{"compound": "amorphous Si0.6Al0.4N1.2 on 4H-SiC", "method": "ML-r2SCAN with hybrid band edges", "remark": "a learned potential made the glass; this method failed a lab check", "conduction-edge offset (Si0.6Al0.4N1.2 relative to 4H-SiC) [eV]": 1.01}
{"compound": "Hf10Ti5Ga3N6 (0001)", "space_group": "P3m1", "method": "ML-RPBE", "DFT (RPBE) adsorption energy for O* [eV]": -3.08}
{"compound": "VF3·2H2O", "space_group": "P2_1/c", "method": "ML-r2SCAN+U+rVV10 and HSE06", "ε_∞": 2.25}
{"compound": "amorphous Si45Pa33Ti22 oxynitride with 21% N", "method": "ML-r2SCAN", "remark": "a learned potential made the glass", "estimated electronic gap counting tail states [eV]": 2.28}
{"compound": "film of CaAg(001) on tin dioxide (110)", "method": "ML-r2SCAN+rVV10 with HSE06 band edges", "remark": "this method failed a lab check", "n-type Schottky barrier height [eV]": -0.49}
{"compound": "NdSmSi", "space_group": "P4/nmm", "method": "ML-PBEsol", "shear modulus [GPa]": 33.1}
{"compound": "La5Si2BO13", "space_group": "Pm", "method": "ML-r2SCAN", "ε_elec from r2SCAN": 3.69}
{"compound": "BaSrGeRuO6", "space_group": "P-4", "method": "ML-HSE06", "estimated E_gap [eV]": 1.62}
{"compound": "AgCu2PS4", "space_group": "Pmn2_1", "system": "fluorine dopant on a sulfur site (F_S), in the growth that favours it most", "method": "ML-r2SCAN with HSE06 band edges", "remark": "further charges may be stable", "midgap formation energy [eV]": 1.47}
{"compound": "Ca5Ga2In4 (010)", "space_group": "Cmce", "method": "ML-r2SCAN", "E_ads of NH3 (r2SCAN) [eV]": -0.79}
{"compound": "non-crystalline As–Te–S (46 at.% As, 19 at.% Te and 35 at.% S)", "method": "ML-r2SCAN+rVV10", "remark": "a learned potential made the glass", "formation energy per atom (E_form) [eV atom⁻¹]": 0.03}
{"compound": "BaPdS2", "space_group": "Cmcm", "system": "sulfur vacancy defect (Vac_S)", "method": "ML-DD-RSH-CAM", "remark": "further charges may be stable", "charge-state transition level (+1/0) referenced to the VBM [eV]": 1.02}
{"compound": "non-crystalline Si0.5Mg0.24Ti0.17Ta0.09Ox", "method": "an ML model of a learned potential", "density [g/cm3]": 3.20}
{"compound": "KPbO2(TeO4)·H2O (100)", "space_group": "P2_1/c", "method": "ML-r2SCAN", "ionization energy [eV]": 6.64}
{"compound": "C14H8Ag2N8", "space_group": "P-1", "method": "ML-r2SCAN+rVV10", "shear modulus [GPa]": 7.7}
{"compound": "Te2SO7(010)/SrGa4O7(100) interface", "method": "ML-r2SCAN+rVV10", "remark": "this method failed a lab check", "W_sep [J/m^2]": 0.45}